Approximate values from a learned model for materials that may not exist.

[ML-r²SCAN] Nb3Os2 (I4/mmm), (114) surface: E_vac − EF = 4.0 eV
[ML-r²SCAN and r²SCAN+rVV10] trigonal Ge2Pd3S8 (P-3m1): electronic contribution to the dielectric constant = 7.7
[ML-GGA-PBEsol] cubic BGaZr3 (Pm-3m): shear modulus G = 81 GPa
[an ML model of a learned potential] amorphous Al45Ta25S24Ti6 oxide: density (d) = 4.0 g/cc
[ML-HSE06] tetragonal BaCs2Np2O7 (P-42m): estimated energy gap = 2.8 eV
[ML-r²SCAN+rVV10] tetragonal O4PbSn (I4_1/a): formation energy from the elements = -1.4 eV per atom
[ML-r²SCAN with HSE06 band edges] monoclinic B3Ba7P15Sr7Zn7 (Cc), oxygen-for-phosphorus substitution (O_P) (remark: further charges may be stable): acceptor ionization energy (−/0) = 0.9 eV
[ML-r²SCAN+rVV10 with HSE06 band edges] interface between Au(111) and BiOCl(001): n-type Schottky barrier height = 0.4 eV
[ML-r²SCAN] Ga in Pt at 500 K: free energy of grain boundary segregation = -0.1 eV
[ML-r²SCAN+rVV10 with HSE06 band edges] CsHgF3(100)/K2PdCl6(110): valence band offset of CsHgF3 with respect to K2PdCl6 = 0.9 eV
[ML-r²SCAN+rVV10 with HSE06 band edges] interface between Nb(110) and Ca-terminated CaZrO3(010): n-type Schottky barrier height = 1.0 eV
[ML-r²SCAN+rVV10] amorphous silicon tantalum zirconium oxide (Ta/(Si+Ta+Zr) = 0.16, Zr/(Si+Ta+Zr) = 0.11) (remark: a learned potential made the glass): mass per unit volume = 3.3 g/cc
[ML-r²SCAN+rVV10] rhombohedral BiSbSeTe2 (R3m) (remark: without LO-TO splitting): highest-frequency Γ mode without LO–TO splitting = 175 cm⁻¹
[ML-r²SCAN+rVV10] amorphous Ge63Ti31Nb6 oxide (remark: a learned potential made the glass): elastic modulus (E) = 58 GPa
[ML-r²SCAN+rVV10] triclinic C14H18Hf4O2 (P-1): CBM effective mass = 5 m_e
[ML-r²SCAN with HSE06 band edges] orthorhombic Hg2MgS3 (Cmc2_1), iron-for-magnesium substitution (Fe_Mg) (remark: further charges may be stable): transition level ε(0/+) measured from the VBM = 1.2 eV
[ML-RPBE] orthorhombic CoLu4 (001) surface (Fmmm): RPBE ΔE_ads(*O) = -3.3 eV
[ML-r²SCAN+U] KRu(SO4)2 (P-3), neutral S vacancy, S-rich: ΔEf = 6.3 eV
[an ML model of a dielectric-dependent hybrid + spin-orbit coupling] SrHfO3–BaTiO3 heterointerface grown on SrTiO3(001) (remark: this method failed a lab check): conduction band offset of BaTiO3 with respect to SrHfO3 = -2.4 eV
[ML-r²SCAN] trigonal Ga2InPt3V6 (P31m): plasma energy ħω_p = 2.2 eV
[ML-r²SCAN+rVV10] amorphous silicon indium tin zinc oxide (In/(Si+In+Sn+Zn) = 0.24, Sn/(Si+In+Sn+Zn) = 0.18, Zn/(Si+In+Sn+Zn) = 0.09) (remark: a learned potential made the glass): elastic modulus (E) = 84 GPa
[ML-r²SCAN+rVV10] trigonal Mo2S2Se4Ti (P3m1): bulk modulus B = 47 GPa
[ML-r²SCAN] rhombohedral AlLiO4Si (R3): formation energy from the elements = -3.0 eV per atom
[ML-LDA] tetragonal NbPd3 (111) surface (I4/mmm): E_vac − EF = 4.8 eV
[ML-r²SCAN] stack with a mixed oxide of tantalum (75%) and tungsten (25%) between amorphous SiO2 and amorphous HfO2 (remark: a learned potential made the glass; this method failed a lab check; the HfO2 is largely crystalline): threshold-voltage change (ΔVTH) = -0.23 V
[ML-r²SCAN+rVV10] ScAl3(111) with a Nb2O5(001) overlayer (remark: this method failed a lab check): work of separation = 1.7 J/m²
[ML-r²SCAN] orthorhombic Ga4Ni4Sr3 (Immm), neutral missing strontium atom (v_Sr), μ_Sr at the Sr-rich limit: ΔEf = 2.4 eV
[ML-r²SCAN] monoclinic Al8Ca2Sc (C2/m): estimated energy gap = 0.0 eV
[ML-r²SCAN+rVV10 with HSE06 band edges] interface between CuZn(110) and BaF2(110): n-type Schottky barrier height = 3.7 eV
[ML-HSE06] tetragonal Ba2CaF8Sr (I4/mmm): electronic contribution to the dielectric constant = 2.2
[ML-HSE06] tetragonal AlGa2InSb4 (P-42m): estimated energy gap = 0.8 eV
[ML-r²SCAN+U] orthorhombic In2La5Li2O15V (Pbcm) (remark: without LO-TO splitting): highest-frequency Γ mode without LO–TO splitting = 802 cm⁻¹